Values estimated by a neural network for possibly hypothetical materials:

We ran ML-r2SCAN meta-GGA on ZrNi3Zn9 (C2/m) and found that its mean interband ε2 from 800 to 2500 nm is 48.8.
When C11Na2V6 (Fmmm) is calculated with ML-r2SCAN meta-GGA, the mean interband ε2 from 800 to 2500 nm is 18.3.